A fitted model's guesses.

| crystal | symmetry | method | ε_2 at 1.25 eV excluding the intraband (Drude) term |
|---|---|---|---|
| PdCuLi₃ | Cmcm, orthorhombic | ML-DFT-r2SCAN | 19.4 |
| Zr2Pd9Ge | P4/mmm | ML-DFT-r2SCAN | 32.1 |